Estimated by a model fitted to DFT

estimated HSE06 run on 3C-SiC, Au on C's site next to Ca on Si's site finished: binding energy (attraction positive) for Au_C(+1) + Ca_Si(-1) → Au_C–Ca_Si(0) = 2.64 eV